Calculated results with some random noise added

compound; space group; system; theory; remark; result
wurtzite GaN; -; indium atom occupying a gallium site beside calcium in place of one gallium atom; approximate HSE06; -; transition level above valence band (+1/0) 0.85 eV
4H-SiC; P63mc; complex of the N interstitial and the Si-on-C substitution at nearest-neighbour separation; approximate HSE06; "Si_C–N_i can rearrange into a lower defect; N_i can rearrange into a lower defect"; energy lowering upon pairing, Si_C(0) + N_i(+1) → Si_C–N_i(+1) 2 eV
monoclinic HfO2; -; substitutional lutetium on the hafnium sublattice paired with a magnesium atom occupying a hafnium site; approximate HSE06; "the host may rearrange around Lu_Hf–Mg_Hf(+2); the host may rearrange around Mg_Hf(+1)"; binding energy (positive if they attract) (Lu_Hf(+1) + Mg_Hf(+1) → Lu_Hf–Mg_Hf(+2)) 0.75 eV
alpha-Al2O3; R-3c; interstitial H beside substitutional La on the Al sublattice; approximate HSE06; -; ε(+1/-1) − E_V 5.75 eV